Rough figures, taken from calculations and perturbed at random.

What does approximate r2SCAN (Ansatz, unrelaxed, spin orbit: False) give for the shift of the electron barrier of In for Si in plane 1 (site 1, with 3 Ti and 3 Si as neighbours) at a contact of amorphous Ti0.50Si0.50 on Si, sample 11? about 0.01 eV.
For Zn0.625Mg0.375S/MgS on GaAs(110), approximate HSE06 + spin-orbit coupling gives the hole barrier from the first layer into the second as about 0.76 eV.
The approximate HSE06 result for the transition level below conduction band (+1/0) of the Fe(Ga)–Be(i) pair in hexagonal GaN is 0.06 eV.
Here the binding energy (positive if they attract) (between neutral defects) for the Ta(Hf)–Vac(Hf) pair in monoclinic ordered Hf0.5Zr0.5O2 (Pc, monoclinic, ordered alloy) (remark: the host may rearrange around Ta_Hf–v_Hf(0); v_Hf(0) can rearrange into a lower defect; the host may rearrange around v_Hf(0); v_Hf can rearrange into a lower defect) is given by approximate HSE06 as 4.00 eV.
We consider monolayer WSeTe stacked on monolayer PtSe2 (remark: this method failed a lab check: barrier for holes), for which the approximate r2SCAN+rVV10 with HSE06 band edges hole barrier from the lower sheet into the upper is -0.71 eV.
The approximate r2SCAN+rVV10 with HSE06 band edges number for the conduction offset (film less substrate) of the hexagonal MoS2(0001)/Sr2B2O5(001) interface is -3.85 eV.
[approximate PBE0] The transition level above valence band (0/-2) for the Be(B)–C(B) pair in cubic BN (F-43m, cubic) is about 5.89 eV.
The shift of the electron barrier that approximate r2SCAN (VASP, relaxed) assigns to sample 2 of the contact of amorphous Co0.50Si0.50 on silicon with Si replaced by Ga at plane 3, site 3 (4 Si neighbours) is 0.2 eV.
Density functional theory with approximate HSE06 puts the binding energy (positive if they attract) (between neutral defects) for the B(Si)–Cr(i) pair in c-Si at about 1.75 eV.
Based on approximate r2SCAN, the segregation energy (from the interior of Si0.5Ge0.5) for interfacial Na_i in Si0.5Ge0.5/Ge(001) (areal density 1.55 × 10¹⁴ cm⁻²) (remark: the alloy is an ordered stand-in) is estimated at -0.04 eV.
With the approximate r2SCAN functional, the migration barrier (along [0 0 1]) for interstitial Hf (Hf(i)) diffusion in rutile SnO2 (+4 charge state) works out to about 1.29 eV.
Approximate r2SCAN (VASP, unrelaxed) puts the segregation energy from the bulk for S for Si in plane 2 (site 1, with 4 Si as neighbours) at a contact of amorphous Ti0.50Si0.50 on Si, sample 14 at about -1.29 eV.
If approximate r2SCAN+rVV10 with HSE06 band edges is used for monolayer SnS stacked on monolayer BiOBr (remark: this method failed a lab check: barrier for holes), the resulting hole barrier from the lower sheet into the upper is about -2.56 eV.
Going by approximate r2SCAN, the segregation energy (from the interior of Si) for the Ge/Si(110) heterostructure with an interfacial Ge or Si atom replaced by Tl (areal density 0.8 × 10¹⁴ cm⁻²) should be about -0.17 eV.
Property: migration barrier (in all three dimensions); system: Al migration by the vacancy mechanism in Pt (Fm-3m, fcc, on Pt's site, paired with a vacancy of Pt); approximate r2SCAN value: 1.44 eV.
Approximate HSE06 predicts the top of the highest hop in which the guest moves for Bi migration by the vacancy mechanism in Ge (Fd-3m, diamond-cubic, on Ge's site, paired with a vacancy of Ge, charge -2, unpaired electrons: 1) (remark: At the lowest form or the saddle a carrier is only weakly bound, and spreads over much of the supercell; The program warned of excitonic_instability at the lowest form or on the highest hop, so an electronic state may not be the lowest) to be 0.04 eV.
System: the Al0.75Ga0.25As0.3125P0.5625Sb0.125/Ge heterojunction, coherently strained to (110)-oriented Ge (remark: this method failed a lab check: barrier for electrons); functional: approximate HSE06 + spin-orbit coupling; electron barrier from the first layer into the second: about -0.05 eV.
